Surrogate-model predictions for known or invented materials (not calculations):

1. Ag$_{2}$ZnCl$_{12}$(010) surface [P$\bar{1}$]: ML-r2SCAN+rVV10 ionization energy 7.65 eV
2. CuBaSeF(102) surface [P4/nmm]: ML-r2SCAN+rVV10 ionization energy 3.14 eV
3. CaGeSe$_{2}$(010) surface [P2$_{1}$/m]: ML-r2SCAN+rVV10 ionization energy 4.50 eV
4. BaZnP2O7 [P-1], (010) surface: ML-r²SCAN ionization energy 7.08 eV
5. scandium aluminate (ScAlO$_{3}$) [R$\bar{3}$c], (11$\bar{2}$6) surface: ML-r²SCAN ionization energy 6.67 eV
6. InNaRbF$_{5}$(11$\bar{2}$) surface [C2/c]: ML-r²SCAN ionization energy 7.78 eV
7. NaNbS3 [Pmc21], (100) surface: ML-r²SCAN ionization energy 5.45 eV
8. PrSO$_{5}$H(010) surface [P2$_{1}$/c]: ML-r2SCAN+U (remark: 4f levels left out) ionization energy 7.34 eV
9. Ag$_{2}$SiP$_{2}$(110) surface [I$\bar{4}$2d]: ML-r²SCAN ionization energy 5.36 eV
10. quadruple perovskite Fe$_{4}$Cu$_{3}$NdO$_{12}$(100) surface: ML-r2SCAN+U (remark: 4f levels left out) ionization energy 5.97 eV
11. antimony telluride (Sb$_{2}$Te$_{3}$) [R$\bar{3}$m], (01$\bar{1}$5) surface: ML-r2SCAN+D4 ionization energy 4.83 eV
12. calcium heptafluorotantalate (CaTaF$_{7}$) [P2$_{1}$/m], (010) surface: ML-r²SCAN ionization energy 9.95 eV
13. Ag$_{2}$K$_{3}$CsSb$_{2}$(100) surface [Pm]: ML-r²SCAN ionization energy 1.98 eV
14. LuZnAsO [P4/nmm], (001) surface: ML-r²SCAN ionization energy 4.67 eV
15. Dy$_{3}$Si$_{2}$S$_{8}$Cl(20$\bar{1}$) surface [C2/c]: ML-r²SCAN (remark: 4f levels left out) ionization energy 6.82 eV
16. InHoO$_{3}$(100) surface [Pnma]: ML-r²SCAN (remark: 4f levels left out) ionization energy 6.08 eV
17. AuNa$_{5}$As$_{2}$(11$\bar{2}$0) surface [R$\bar{3}$m]: ML-r2SCAN+D4 ionization energy 2.51 eV
18. CsSbTe$_{2}$(11$\bar{2}$0) surface [R3m]: ML-r2SCAN+rVV10 ionization energy 4.12 eV
19. CuSb$_{2}$(100) surface [Pna2$_{1}$]: ML-r²SCAN ionization energy 4.50 eV
20. BeSiSb$_{2}$(110) surface [I$\bar{4}$2d]: ML-r²SCAN ionization energy 4.93 eV
21. IrScS$_{3}$(001) surface [Pnma]: ML-r2SCAN+rVV10 ionization energy 5.68 eV
22. Ti$_{2}$Mg$_{3}$O$_{7}$(001) surface [Cmcm]: ML-r²SCAN ionization energy 6.66 eV
23. Ni$_{2}$TeO$_{3}$Br$_{2}$(001) surface [P2$_{1}$/m]: ML-r2SCAN+U+rVV10 ionization energy 6.80 eV
24. Li$_{2}$Ge$_{2}$Se$_{3}$(100) surface [P2$_{1}$/c]: ML-r2SCAN+rVV10 ionization energy 4.61 eV
25. Na$_{2}$CsPSe$_{4}$(110) surface [P$\bar{4}$]: ML-r²SCAN ionization energy 4.29 eV
26. Zr$_{3}$Zn$_{3}$O$_{6}$N$_{2}$(0001) surface [R$\bar{3}$m]: ML-r²SCAN ionization energy 5.62 eV
27. OsBiCsI$_{3}$(11$\bar{2}$0) surface [P31m]: ML-r2SCAN+rVV10 ionization energy 4.63 eV
28. MnNiLiO$_{4}$(110) surface [Imma]: ML-r²SCAN ionization energy 5.44 eV
29. Bi$_{2}$Si$_{4}$O$_{11}$(110) surface [C2/m]: ML-r²SCAN ionization energy 6.81 eV
30. Hf$_{2}$SrBa$_{2}$O$_{7}$(001) surface [I4/mmm]: ML-r2SCAN+rVV10 ionization energy 3.99 eV
31. SnPt$_{2}$Hf$_{2}$Ge(001) surface [Pm]: ML-r²SCAN ionization energy 4.13 eV
32. Ga$_{2}$Zn$_{2}$Se$_{5}$(10$\bar{1}$2) surface [P$\bar{3}$m1]: ML-r2SCAN+rVV10 ionization energy 5.45 eV